Estimated by a model fitted to DFT

Calculations on a complex of Ba at a Hf site and an extra, interstitial O atom in monoclinic HfO2 with ML-estimated HSE06 yield an energy lowering upon pairing, Ba_Hf(-2) + O_i(0) → Ba_Hf–O_i(-2) of 0.97 eV.